Surrogate-model predictions

anatase TiO2 (I41/amd), Si on Ti's site next to interstitial Cl / surrogate HSE06 / binding energy (positive if they attract) (between neutral defects) 0.38 eV
beta-gallium oxide, complex of C replacing Ga and C replacing O / ML-HSE06 / binding energy (positive if they attract) (C_Ga(+1) + C_O(+4) → C_Ga–C_O(+5)) 1.44 eV
monoclinic zirconia (No. 14), complex of As replacing Zr and F at an interstitial site / ML-HSE06 / binding energy (positive if they attract) (Fermi level at the host's own trapped hole's level) 0.14 eV
α-germanium, complex of In on a lattice site and Cr at an interstitial site / estimated HSE06 / binding energy (positive if they attract) (between neutral defects) 1.24 eV
polar orthorhombic hafnium oxide (No. 29), complex of S replacing O and Sc replacing Hf / ML-estimated HSE06 / binding energy (positive if they attract) (between neutral defects) 1.34 eV
alpha-tin monoxide (No. 129), complex of Ti replacing Sn and W replacing Sn / ML-predicted HSE06 / binding energy (positive if they attract) (Ti_Sn(0) + W_Sn(+2) → Ti_Sn–W_Sn(+2)) -0.03 eV
alpha-quartz SiO2 (P3221), interstitial Cu next to interstitial H / estimated HSE06 / binding energy (positive if they attract) (Cu_i(+2) + H_i(+1) → Cu_i–H_i(+3)) -1.79 eV
zirconium silicate (No. 141), complex of Be replacing Si and P replacing O / ML-estimated HSE06 / binding energy (positive if they attract) (Be_Si(-2) + P_O(+1) → Be_Si–P_O(-1)) 1.73 eV
IGZO (No. 10), complex of Be replacing In and Li replacing Zn, an ordered alloy / surrogate HSE06 / binding energy (positive if they attract) (Be_In(+1) + Li_Zn(+1) → Be_In–Li_Zn(+2)) 0.47 eV
hexagonal lanthanum oxide (No. 164), complex of As replacing O and Na replacing La / ML-estimated HSE06 / binding energy (positive if they attract) (between neutral defects) 3.88 eV
bixbyite yttrium oxide, complex of Lu replacing Y and H at an interstitial site / ML-estimated HSE06 / binding energy (positive if they attract) (Lu_Y(0) + H_i(+1) → Lu_Y–H_i(+1)) 0.06 eV
B4 zinc oxide, complex of Na replacing Zn and Na replacing Zn / ML-predicted HSE06 / binding energy (positive if they attract) (between neutral defects) -0.07 eV